# Predictions of a model fitted to DFT for real and hypothetical materials (not first-principles results)

WSi₂/AlGaAs₂ (001) by ML-r2SCAN with HSE06 band edges (remark: this method failed a lab check) => n-type SBH 0.95 eV
Ca2ZnO3 in Cmc21, La on Ca's site by ML-r2SCAN with HSE06 band edges (remark: further charges may be stable) => ε(+/0) − E_v 3.97 eV
InGeO₃ in C2/m, monoclinic by ML-DFT-r2SCAN => bulk modulus K 119 GPa
amorphous Sr₀.₅₁Si₀.₃₂B₀.₁₇O₁.₂₈₂N₀.₀₈₂ by ML-DFT-r2SCAN (remark: a learned potential made the glass) => static dielectric constant ε_0 9.6
WRu₂Ni₁₅Al₇Sr in Cmcm, orthorhombic by ML-DFT-r2SCAN => ħω_p 2.28 eV
Sr₂PdO₃ (001)/CaMg₂Sb₂ (0001) heterojunction, coincidence cell 2 by ML-r2SCAN+rVV10 with HSE06 band edges => barrier height for holes going from Sr₂PdO₃ to CaMg₂Sb₂ -1.79 eV
FeMn₃Ca₈N₁₀ in Pmm2, orthorhombic by ML-DFT-r2SCAN => ħω_p 1.14 eV
La₂CF₂ (0001) in P3̄m1, trigonal by ML-r2SCAN+rVV10 => ionization potential (IP) 3.72 eV
Ca₂BiO₆As in Cmc2₁, orthorhombic, Se replacing As (Se_As) by ML-DFT-HSE06 (remark: further charges may be stable) => ε(+/0) − E_v 2.73 eV
B₉H₈Mg₂S₅ in P1̄, triclinic by ML-r2SCAN+rVV10 => effective mass of a hole (m*_h) 5.2 m_e
Fe₄MnC₃N in P1̄, triclinic by ML-DFT-r2SCAN => bulk modulus K 166 GPa
Sc4V2C6Se in P3m1 by ML-DFT-r2SCAN => ρ(300 K) 61 μΩ-cm
PaAlNiTe₄ in P2/m, monoclinic by ML-r2SCAN+rVV10 => formation enthalpy -0.60 eV/atom
CuNiPt2O6 in C222, (021) surface, from the bulk band edges by ML-DFT-HSE06 => ionization potential (IP) 6.89 eV
Sr4CuGa2 in R-3m by ML-DFT-r2SCAN => ħω_p 2.31 eV
B12H21C6N in P-1, (10-1) surface by ML-DFT-r2SCAN => ionization potential (IP) 6.01 eV
CoAs₂O₆ (101̄2) in P3̄1m, trigonal, from the bulk band edges by ML-r2SCAN+U => ionization potential (IP) 7.93 eV
double-layer Ca(OH)₂ by ML-r2SCAN+rVV10 (remark: this method failed a lab check) => ideal work of separation 0.461 J/m²
film of Nb₃Pt (110) on Cd₂GeAs₄ (001) by ML-r2SCAN+rVV10 with HSE06 band edges (remark: this method failed a lab check) => n-type SBH 0.62 eV
NaBr (100)/Bi₂MgO₆ (110) heterojunction by ML-r2SCAN+rVV10 with HSE06 band edges => barrier height for holes going from NaBr to Bi₂MgO₆ 0.53 eV
RuCo₃Ba₃N₄ in C2/m, monoclinic by ML-DFT-r2SCAN => estimated bandgap energy 0.00 eV
chrysoberyl (Al₂BeO₄), F replacing O (F_O) by an ML model of the study of a defect (r2SCAN, against HSE06's band edges) (remark: further charges may be stable) => mid-gap defect formation energy in the most favourable chemical-potential limit 0.33 eV
InLaSrO₄ in Pmc2₁, orthorhombic by ML-DFT-r2SCAN => static k value 19.8
MgHg2Te3 in Cmc21, (111) surface by ML-r2SCAN+rVV10 => E_surf 0.30 J/m²
Bi₂RaO₆ in P3̄1m, trigonal, Bi self-interstitial (Biᵢ) by an ML model of the study of a defect (r2SCAN, against HSE06's band edges) (remark: further charges may be stable) => mid-gap defect formation energy in the most favourable chemical-potential limit 0.07 eV
Al7In7B2N16 in P-1, N on B's site, in the growth that favours it most by ML-r2SCAN with HSE06 band edges (remark: further charges may be stable) => midgap formation energy 5.40 eV
amorphous 31.5La₂O₃–26Al₂O₃–42.5SiO₂ (mol%) by ML-DFT-r2SCAN (remark: a learned potential made the glass) => ΔE_form -3.36 eV/atom
CsNa2AsS4 in I-42m by ML-DFT-r2SCAN => effective mass of a hole (m*_h) 2.70 m_e
ScZnY in P6₃/mmc, hexagonal, pair of Sc_Zn and Zn_Sc antisite defects, charge: 0 by ML-DFT-r2SCAN => defect formation energy E_form of a closely spaced antisite pair 1.43 eV
Ag3V2O8 in P-1 by ML-r2SCAN+U => shear modulus of elasticity 20.2 GPa
TaSrF₇ in P2₁/m, monoclinic, Li replacing Sr (Li_Sr) by ML-r2SCAN with HSE06 band edges (remark: further charges may be stable) => ε(0/−) − E_v 2.35 eV
In₁₅Y₃La₂Te₁₈Se₁₂ in Pmn2₁, orthorhombic by ML-G0W0 with spin-orbit coupling => estimated bandgap energy 1.80 eV